These calculated values have been blurred a little, so none is exact

formula	symmetry	system	theory	result
wurtzite GaN	P63mc	Al on Ga's site next to C on Ga's site	approximate DFT-HSE06	transition level below conduction band (+2/+1) 2.68 eV
monoclinic hafnium dioxide	P21/c	barium-for-hafnium substitution adjacent to a nitrogen-for-oxygen substitution	approximate DFT-HSE06	binding energy (positive if they attract) (Ba_Hf(-2) + N_O(+1) → Ba_Hf–N_O(-1)) 2.3 eV